Surrogate-model predictions

estimated HSE predicts that As diffusing interstitially in tetragonal zirconium dioxide [P4_2/nmc] (charge state +5) has a migration barrier of 2.69 eV.
ML-r²SCAN predicts that Br diffusing interstitially in zinc-blende boron arsenide [F-43m] (charge state +1) has a migration barrier of 1.78 eV.
surrogate HSE gives C diffusing interstitially in tetragonal tin monoxide [P4/nmm] (charge state +4) a migration barrier of 1.15 eV.
estimated r²SCAN predicts that Cd migration by the interstitial mechanism in GaN [P63mc] (wurtzite, charge +2) has a migration barrier of 0.95 eV.
ML-predicted r²SCAN predicts that Cd migration by the interstitial mechanism in LiTaO3 [R3c] (rhombohedral, charge 0) has a migration barrier of 0.81 eV.
ML-HSE gives vacancy-assisted diffusion of substitutional La on Al sites in aluminum arsenide (charge state -3) a migration barrier of 2.48 eV.
ML-r²SCAN predicts that Pd diffusing interstitially in zinc selenide (charge state 0) has a migration barrier of 0.45 eV.
ML-predicted r²SCAN gives Cr diffusing interstitially in germanium (charge state +2) a migration barrier of 0.52 eV.
ML-predicted r²SCAN predicts that vacancy-assisted diffusion of substitutional Hf on Si sites in 3C-silicon carbide [F-43m] (charge state -2) has a migration barrier of 3.97 eV.
ML-r²SCAN predicts that vacancy-assisted diffusion of substitutional As on Zr sites in rock-salt zirconium nitride [Fm-3m] has a migration barrier of 3.18 eV.
ML-HSE predicts that La diffusing interstitially in cadmium telluride (charge state +3) has a migration barrier of 1.14 eV.
estimated r²SCAN gives Cu migration by the interstitial mechanism in GaAs [F-43m] (zinc-blende, charge +2) a migration barrier of 0.5 eV.
estimated HSE predicts that Ru migration by the interstitial mechanism in GaSb [F-43m] (zinc-blende, charge 0) has a migration barrier of 0.77 eV.
ML-r²SCAN gives Mo migration by the interstitial mechanism in In2O3 [Ia-3] (bixbyite, charge +6) a migration barrier of 1.75 eV.
surrogate r²SCAN predicts that vacancy-assisted diffusion of substitutional Ga on N sites in titanium nitride has a migration barrier of 3.57 eV.
estimated r²SCAN gives Au migration by the interstitial mechanism in Ga2O3 [C2/m] (β-phase, charge +3) a migration barrier of 1.05 eV.
ML-predicted r²SCAN gives Cl migration by the vacancy mechanism in ZrSiO4 [I41/amd] (zircon-type, on O's site, paired with a vacancy of O, charge -1) a migration barrier of 4.18 eV.
ML-estimated r²SCAN gives Al diffusing interstitially in ordered ferroelectric HZO [Pc] (charge state -1) a migration barrier of 1.49 eV.
ML-estimated r²SCAN predicts that vacancy-assisted diffusion of substitutional B on Co sites in fluorite-type cobalt disilicide [Fm-3m] has a migration barrier of 2.4 eV.
ML-r²SCAN predicts that vacancy-assisted diffusion of substitutional Cu on Si sites in silicon (charge state -1) has a migration barrier of 1.3 eV.
surrogate r²SCAN gives H migration by the interstitial mechanism in ZnTe [F-43m] (zinc-blende, charge +1) a migration barrier of 0.5 eV.
estimated r²SCAN gives I diffusing interstitially in zinc-blende ZnS [F-43m] (charge state -1) a migration barrier of 0.7 eV.
ML-estimated r²SCAN predicts that vanadium diffusing interstitially in rutile germania [P4_2/mnm] (charge state +2) has a migration barrier of 1.12 eV.
estimated r²SCAN predicts that Co diffusing interstitially in cuprite copper(I) oxide [Pn-3m] (charge state +2) has a migration barrier of 0.53 eV.